Crystal	Space group	Method	Result
Zr4N3	No. 139	ML-DFT (r2SCAN)	optical reflectivity R at 633 nm 59.0 %
C12H8F2OTe	No. 2	ML-r2SCAN with spin–orbit coupling	spin-splitting parameter α of the conduction band 0.0000 eV Å
ScRu3Ir12	P4/mmm	ML-DFT (r2SCAN)	maximum local spin magnetic moment μ_spin within a sphere 0.57 Bohr magnetons
InCa3Ba2Ge4	No. 115	ML-DFT (r2SCAN)	imaginary part of the interband dielectric function at 1.25 eV 10.3
KHgBr2	I-42m	ML-r2SCAN+rVV10	estimated SOC-corrected minimum direct gap 1.38 eV
AsRhPtP2	No. 129	ML-DFT (r2SCAN)	αs (opaque sample) 45.8 %
In2Fe9V	No. 166	ML-DFT (r2SCAN)	density ρ 7.99 g/cc
VZn2AcN4	No. 121	ML-r2SCAN shifted to the HSE06 gap	estimated absorption onset energy minus bandgap 0.475 eV